Surrogate-model predictions

## trigonal Li₂ZrF₆ (101̄1) deposited on rhombohedral RbLaO₂ (0001)
estimated r2SCAN+rVV10 results
interface separation energy: 0.2 J/m2

## P-3m1 PtSe2(0001) on P213 CoSi(100)
estimated r2SCAN+rVV10 results
interface separation energy: 1.21 J/m2

## CrB-type TaB (010) deposited on body-centered cubic Li (110)
estimated r2SCAN+rVV10 results
interface separation energy: 2.45 J/m2

## monoclinic TaSe₃ (102̄) deposited on cubic FeNi₃ (110)
estimated r2SCAN+rVV10 results
interface separation energy: 2.32 J/m2

## I4/mmm HfH2(101) on P-62m Yb3Si5(10-11)
estimated r2SCAN+rVV10 results
interface separation energy: 1.66 J/m2

## tetragonal ZnGeP₂ (110) deposited on cubic NaCl (110)
estimated r2SCAN+rVV10 results
interface separation energy: 0.65 J/m2

## spinel ZnRh₂O₄ (110) deposited on B1 MgO (100)
estimated r2SCAN+rVV10 results
interface separation energy: 1.33 J/m2

## monoclinic Ta₆S (001) deposited on cubic perovskite RbCaF₃ (110)
estimated r2SCAN+rVV10 results
remark: this method failed a lab check: work of separation
interface separation energy: 1.05 J/m2

## hexagonal Ti₂AlC (0001) deposited on orthorhombic NbB (001)
estimated r2SCAN+rVV10 results
interface separation energy: 4.12 J/m2

## hexagonal Tb (101̄0) deposited on hexagonal HfB₂ (101̄1)
estimated r2SCAN+rVV10 results
interface separation energy: 3.27 J/m2

## body-centered cubic Mo (110) deposited on D8m W₅Si₃ (100)
estimated r2SCAN+rVV10 results
interface separation energy: 3.54 J/m2

## Pm-3m RuAl(100) on Pnma SrHfO3(010)
estimated r2SCAN+rVV10 results
remark: this method failed a lab check: work of separation
interface separation energy: 3.06 J/m2

## Zr (0001) bonded to cuprite-structured Cu₂O (111)
estimated r2SCAN+rVV10 results
remark: this method failed a lab check: a work of adhesion's change between two substrates
work of interfacial separation per unit area: 4.49 J/m2

## tetragonal NbTe₄ (100) deposited on hexagonal Pd₂Ge (101̄0)
estimated r2SCAN+rVV10 results
interface separation energy: 1.44 J/m2

## P63/mmc CrSb(0001) on P63/mcm Zr5Ge3(0001)
estimated r2SCAN+rVV10 results
interface separation energy: 3.1 J/m2

## CsCl-type VTc (110) deposited on bixbyite Ho₂O₃ (110)
estimated r2SCAN+rVV10 results
remark: this method failed a lab check: work of separation
interface separation energy: 1.99 J/m2

## Tl (0001) bonded to monoclinic tungsten trioxide-structured WO₃ (010)
estimated r2SCAN+rVV10 results
remark: this method failed a lab check: a work of adhesion's change between two substrates
work of interfacial separation per unit area: 0.57 J/m2

## rhombohedral PdCoO₂ (011̄2) deposited on monoclinic Ga₂Se₃ (010)
estimated r2SCAN+rVV10 results
remark: this method failed a lab check: work of separation
interface separation energy: 0.85 J/m2

## P4/mmm TaRu(111) on Pm-3m YMg(110)
estimated r2SCAN+rVV10 results
interface separation energy: 3.54 J/m2

## P4/nmm Ta2Se(001) on P-421m BaS3(100)
estimated r2SCAN+rVV10 results
remark: this method failed a lab check: work of separation
interface separation energy: 0.37 J/m2

## orthorhombic TiSi (001) deposited on cubic HoTl (110)
estimated r2SCAN+rVV10 results
interface separation energy: 2.3 J/m2

## Pa-3 PdAs2(110) on Pn-3m Cu2O(110)
estimated r2SCAN+rVV10 results
remark: this method failed a lab check: work of separation
interface separation energy: 1.56 J/m2

## I4/mmm Gd2BiO2(103) on P3121 Te(10-10)
estimated r2SCAN+rVV10 results
remark: this method failed a lab check: work of separation
interface separation energy: 0.71 J/m2

## L12 ScRh₃ (111) deposited on hexagonal InGaO₃ (0001)
estimated r2SCAN+rVV10 results
remark: this method failed a lab check: work of separation
interface separation energy: 2.5 J/m2

## hexagonal TiB₂ (101̄2) deposited on tetragonal SrS₂ (100)
estimated r2SCAN+rVV10 results
remark: this method failed a lab check: work of separation
interface separation energy: 3.2 J/m2

## Pm-3m HfIr3(110) on Im-3m Li(100)
estimated r2SCAN+rVV10 results
interface separation energy: 3.33 J/m2

## Immm V3B4(110) on P4/mmm FePd(001)
estimated r2SCAN+rVV10 results
interface separation energy: 5.32 J/m2

## TiAl3-type NbGa₃ (101) deposited on hexagonal Y₅Ge₃ (101̄0)
estimated r2SCAN+rVV10 results
interface separation energy: 2.69 J/m2

## P-6m2 WC(10-10) on Fm-3m Co2FeGa(100)
estimated r2SCAN+rVV10 results
interface separation energy: 5.42 J/m2

## cubic BaNbO₃ (100) deposited on tetragonal CoGa₃ (100)
estimated r2SCAN+rVV10 results
interface separation energy: 1.78 J/m2

## cubic LaNi₂ (111) deposited on cubic ThN (100)
estimated r2SCAN+rVV10 results
interface separation energy: 1.54 J/m2

## hexagonal Cd (101̄0) deposited on hexagonal Ru (101̄0)
estimated r2SCAN+rVV10 results
interface separation energy: 3.02 J/m2